Machine-learning estimates, not calculations

Calculations on OsSb2(010) deposited on Cu2GeS3(010) with surrogate r2SCAN+rVV10 yield an interface separation energy of 1.31 J m-2.
With surrogate r2SCAN+rVV10, we obtain for Y5Ge3(10-10) deposited on SrAs(10-10) (remark: this method failed a lab check: work of separation) an interface separation energy of 2.4 J m-2.
With surrogate r2SCAN+rVV10, we obtain for I4/mmm XeF2(101) on Pm-3m PbTiO3(100) an interface separation energy of 0.79 J m-2.
Calculations on I-4 Ti3Ge(110) on Fm-3m ZrC(100) with surrogate r2SCAN+rVV10 yield an interface separation energy of 2.69 J m-2.
Calculations on MoSi2(101) deposited on YGa2(10-11) with surrogate r2SCAN+rVV10 yield an interface separation energy of 2.36 J m-2.
With surrogate r2SCAN+rVV10, we obtain for CrN(100) deposited on AgIn5Se8(001) an interface separation energy of 0.76 J m-2.
With surrogate r2SCAN+rVV10, we obtain for C2/m TaSb2(001) on Pnma SrH2(100) (remark: this method failed a lab check: work of separation) an interface separation energy of 1.97 J m-2.
With surrogate r2SCAN+rVV10, we obtain for P42/mnm V8N(110) on Cmcm BaPdS2(110) (remark: this method failed a lab check: work of separation) an interface separation energy of 2.83 J m-2.
With surrogate r2SCAN+rVV10, we obtain for fcc Co(110) deposited on HgPo(100) an interface separation energy of 2.63 J m-2.
Calculations on Pm-3m HoMg(100) on Pm-3m Fe4N(100) with surrogate r2SCAN+rVV10 yield an interface separation energy of 3.37 J m-2.
With surrogate r2SCAN+rVV10, we obtain for RbLuSe2(10-14) deposited on CaCO3(10-11) an interface separation energy of 0.64 J m-2.
With surrogate r2SCAN+rVV10, we obtain for La(001) on NaCl(110) (rock salt structure) (remark: this method failed a lab check: a work of adhesion's change between two substrates) a work of interfacial separation per unit area of 0.59 J m-2.
Calculations on I4/mmm Pt2Si(101) on I4/mmm Ba2SnO4(001) with surrogate r2SCAN+rVV10 (remark: this method failed a lab check: work of separation) yield an interface separation energy of 0.82 J m-2.
Calculations on NaInS2(10-14) deposited on PbSe(100) with surrogate r2SCAN+rVV10 yield an interface separation energy of 0.39 J m-2.
With surrogate r2SCAN+rVV10, we obtain for Au(111) deposited on Ta(111) an interface separation energy of 4.3 J m-2.
With surrogate r2SCAN+rVV10, we obtain for ScPd3(110) deposited on V2MoO8(010) (remark: this method failed a lab check: work of separation) an interface separation energy of 3.02 J m-2.
With surrogate r2SCAN+rVV10, we obtain for ZrH2(101) deposited on Mo2C(010) an interface separation energy of 3.14 J m-2.
With surrogate r2SCAN+rVV10, we obtain for RhTe(10-10) deposited on CoPt(001) an interface separation energy of 2.67 J m-2.
With surrogate r2SCAN+rVV10, we obtain for P63/mmc K3P(10-10) on R-3c NaNO3(10-11) an interface separation energy of 0.5 J m-2.
Calculations on YGa2(10-11) deposited on KErTe2(0001) with surrogate r2SCAN+rVV10 (remark: this method failed a lab check: work of separation) yield an interface separation energy of 0.33 J m-2.
Calculations on P63/mmc NiAs(10-10) on P63mc ZnO(11-20) with surrogate r2SCAN+rVV10 (remark: this method failed a lab check: work of separation) yield an interface separation energy of 0.75 J m-2.
With surrogate r2SCAN+rVV10, we obtain for Cu(100) deposited on ZrB12(110) an interface separation energy of 3.7 J m-2.
Calculations on AlGaAs2(100) [zincblende (110)] deposited on AlP(110) with surrogate r2SCAN+rVV10 yield an interface separation energy of 2.2 J m-2.
With surrogate r2SCAN+rVV10, we obtain for Ag(111) deposited on Co2AlSi2(0001) an interface separation energy of 2.11 J m-2.
Calculations on YTaO4(001) deposited on BiNbO4(010) with surrogate r2SCAN+rVV10 yield an interface separation energy of 0.45 J m-2.
Calculations on TaTe2(20-1) deposited on FeNi(100) with surrogate r2SCAN+rVV10 yield an interface separation energy of 1.44 J m-2.
With surrogate r2SCAN+rVV10, we obtain for P42/nmc Nb4O5(201) on Fm-3m Co(111) an interface separation energy of 2.67 J m-2.
Calculations on TiO2(112) [I41/amd] deposited on MnSe(100) with surrogate r2SCAN+rVV10 yield an interface separation energy of 1.01 J m-2.
With surrogate r2SCAN+rVV10, we obtain for P4/nmm CuMnAs(001) on Pnma ZrGe(110) an interface separation energy of 2.77 J m-2.
Calculations on P4/mbm YB4(100) on I4/mcm TlInSe2(100) with surrogate r2SCAN+rVV10 (remark: this method failed a lab check: work of separation) yield an interface separation energy of 1.31 J m-2.
Calculations on YNi2(110) deposited on ZnSnAs2(110) with surrogate r2SCAN+rVV10 (remark: this method failed a lab check: work of separation) yield an interface separation energy of 2.49 J m-2.
Calculations on LaGa2(10-11) deposited on LaAsTe(001) with surrogate r2SCAN+rVV10 (remark: this method failed a lab check: work of separation) yield an interface separation energy of 1.18 J m-2.